Calculated results with some random noise added

HfZrO4 in Pc, Sr in place of one Hf atom, an ordered alloy; approximate HSE06 (remark: the host may rearrange around Sr_Hf(+1)); transition level above valence band (+1/0): 0.67 eV